# Learned estimates of DFT results (not simulated directly)

When the In(i) defect in CaIn2As2 [No. 194] is calculated with ML-r²SCAN with HSE06 band edges (remark: further charges may be stable), the (0/+1) CTL above the VBM is 0.45 eV. When the Tl(Be) defect in MgBe2Se3 [No. 44] is calculated with an ML model of the study of a defect (r²SCAN+rVV10, against HSE06's band edges, with one trapped carrier's self-interaction removed) (remark: further charges may be stable), the ΔE_f of the defect at midgap under optimal growth conditions for its formation is 1.33 eV. When SnGeC [Cmmm] is calculated with ML-DFT (r2SCAN), the unscreened plasma frequency is 4.31 eV. We ran ML-DFT (r2SCAN) on LaNi2GeB [No. 107] and found that its incompressibility is 118 GPa.